Estimates, from a fitted model

# ML-estimated lowest direct gap [electronvolts]; ML-estimated Debye temperature [K]; ML-estimated volume per atom [Å^3]; ML-estimated thermal conductivity [W/(m K)]; ML-estimated hardness [GPa]
Cd9SbSe6Cl11: 3.45 180 26.0 0.63 0.8
SrTa2O11P2: 4.51 420 13.82 2.46 7.5
AlInAs2 (F-43m): 1.75 300 25.0 8.6 4.8
HoPSe4: 2.02 200 26.2 1.80 1.9
BiMnLi (P4/nmm): 0.72 200 22.8 4.16 1.7
EuRb3Br6: 2.25 120 40.0 0.87 0.65
Hg2TlCl5: 4.04 120 28.1 0.365 0.36
TmLiSrSe3: 3.27 250 24.6 1.85 2.1
InLa2Na2I5Br6: 3.43 130 36.5 0.434 0.8
EuGa2Br8: 3.37 130 33.0 0.64 0.9
Se3Sb: 1.34 170 27.6 1.06 0.69
CuTbBaSe3: 2.12 220 25.8 1.14 2.2
CuBiIr2O8: 0.41 360 11.65 4.73 9
SrBa2Te3: 3.01 180 40.4 2.68 1.3
Cs2AgBiI1.1Br4.9: 2.48 130 37.6 0.315 0.71
Ca2B2BrN3: 5.00 380 16.00 6.7 4.4
AgS3Au2Cl (F-43m): 1.79 140 21.7 0.463 1.0
LiDyMgSe3: 3.04 260 22.8 1.61 2.2
Ag2Eu3Si2O8 (I-43d): 2.23 330 14.16 2.28 5.9
GeS0.34Se0.66: 1.31 230 22.0 1.41 1.3
Nb2AgRb3Se12: 1.57 160 29.5 0.67 1.3
BaTmCuSe3: 2.18 220 25.2 1.19 2.3
CaLiSb (F-43m): 1.83 300 24.9 3.25 2.9
NbAg3S4: 2.91 180 25.1 1.10 1.4